Surrogate-model predictions

monoclinic ZrO2 (P21/c), Sr on Zr's site next to interstitial C / estimated DFT-HSE06 (remark: shallow levels aren't counted) / (3-/4-) charge transition level above the VBM 4.15 eV
α-quartz silicon dioxide (P3_221, #154), F–Cu defect pair (F(O)–Cu(i)) / ML-predicted DFT-HSE06 (remark: shallow levels aren't counted) / (2+/0) charge transition level above the VBM 3.35 eV
diamond cubic Si (Fd-3m), interstitial Cl next to interstitial O / ML-DFT-HSE06 / binding energy Eb for (Cl(i)-O(i))^• from Cl(i)^• + O(i)^× (energy released on pairing) 0.72 eV
dicopper oxide (Pn-3m, #224), I diffusing interstitially, cuprite, q = +1 / estimated DFT-HSE06 / migration barrier 0.48 eV
h-boron nitride (P6_3/mmc, #194), Mn–F defect pair (Mn(B)–F(i)) / surrogate DFT-HSE06 (remark: shallow levels aren't counted) / (0/1-) charge transition level above the VBM 2.55 eV
gallium(III) arsenide, W diffusing interstitially, q = +2 / ML-DFT-r2SCAN / migration barrier 1.34 eV
bixbyite indium sesquioxide (Ia-3, #206), C–O defect pair (C(i)–O(i)) / ML-estimated DFT-HSE06 / binding energy Eb for (C(i)-O(i))^•• from C(i)^•• + O(i)^× (energy released on pairing) 2.48 eV
CaF2 (Fm-3m), As migration by the interstitial mechanism, fluorite-type, charge -1 / ML-predicted DFT-HSE06 / migration barrier 0.65 eV
HfO2 (Pca21), I on O's site next to N on O's site / surrogate DFT-HSE06 (remark: shallow levels aren't counted) / (2+/0) charge transition level above the VBM 2.09 eV
4H-silicon carbide, Al–Pt defect pair (Al(Si)–Pt(Si)) / ML-estimated DFT-HSE06 / binding energy Eb for (Al(Si)-Pt(Si))′′′ from Al(Si)′ + Pt(Si)′′ (energy released on pairing) -0.76 eV
zinc(II) oxide, In diffusing interstitially, q = +3 / ML-estimated DFT-r2SCAN / migration barrier 1.16 eV
monoclinic gallia, C–Ge defect pair (C(Ga)–Ge(Ga)) / ML-DFT-HSE06 (remark: shallow levels aren't counted) / (2+/0) charge transition level above the VBM 3.93 eV
theta-aluminium oxide, W–Cu defect pair (W(Al)–Cu(i)) / ML-estimated DFT-HSE06 / binding energy Eb for Fermi energy at mid-gap (energy released on pairing) -0.1 eV
Y2O3 (Ia-3), Cl migration by the interstitial mechanism, bixbyite, charge +1 / surrogate DFT-HSE06 / migration barrier 1.77 eV
C (Fd-3m), Be on C's site next to interstitial K / ML-DFT-HSE06 / binding energy Eb for (Be(C)-K(i))′ from Be(C)′′ + K(i)^• (energy released on pairing) 3.01 eV
HfZrO4 (Pc), As on Zr's site next to interstitial O, an ordered alloy / ML-estimated DFT-HSE06 (remark: shallow levels aren't counted) / (1+/1-) charge transition level above the VBM 2.07 eV
zinc blende SiGe (F-43m, #216), N–O defect pair (N(i)–O(i)), long-range-ordered alloy / estimated DFT-HSE06 (remark: shallow levels aren't counted) / (1+/0) charge transition level above the VBM 0.48 eV
GaP (F-43m), N migration by the vacancy mechanism, zinc-blende, on P's site, paired with a vacancy of P, charge -2 / estimated DFT-r2SCAN / migration barrier 2.67 eV
magnesia, Li–N defect pair (Li(Mg)–N(i)) / ML-predicted DFT-HSE06 (remark: shallow levels aren't counted) / (0/1-) charge transition level above the VBM 3.03 eV
gallium(III) nitride, C–F defect pair (C(Ga)–F(N)) / estimated DFT-HSE06 / binding energy Eb for Fermi energy at mid-gap (energy released on pairing) 0.68 eV
cubic zinc(II) sulfide, Re–Sn defect pair (Re(Zn)–Sn(Zn)) / surrogate DFT-HSE06 (remark: shallow levels aren't counted) / (1+/0) charge transition level above the VBM 2.41 eV
aluminum arsenide, Cl–Sn defect pair (Cl(As)–Sn(Al)) / estimated DFT-HSE06 / binding energy Eb for (Cl(As)-Sn(Al))^• from Cl(As)^× + Sn(Al)^• (energy released on pairing) 0.75 eV
zinc-blende InP (F-43m), F on P's site next to Se on P's site / ML-predicted DFT-HSE06 / binding energy Eb for Fermi energy at the valence band edge (energy released on pairing) -0.42 eV
2H-MoS2 (P63/mmc), Nb on Mo's site next to Zr on Mo's site / ML-DFT-HSE06 / binding energy Eb for (Nb(Mo)-Zr(Mo))′′′ from Nb(Mo)′ + Zr(Mo)′′ (energy released on pairing) -0.96 eV